Surrogate-model predictions

According to ML-r2SCAN+rVV10, MoC(10−11) (tungsten carbide type) covered by Ir(001) (remark: this method has passed no lab check, and failed one on pairs that react) has a work of separation (WoS) of 5.48 J m-2. At the ML-r2SCAN+rVV10 level, C40 TaGe2(10-10) on top of tetragonal TiGa3(101) shows a work of interfacial separation of 2.95 J m-2. At the ML-r2SCAN+rVV10 level, orthorhombic Ba2ZnBi2(010) on top of tetragonal CsAuCl3(001) shows a work of interfacial separation of 0.6 J m-2. At the ML-r2SCAN+rVV10 level, Pm-3m PrCd(100) on I41/amd BaCu2O2(001) (remark: this method failed a lab check: work of separation) shows a work of interfacial separation of 2.7 J m-2.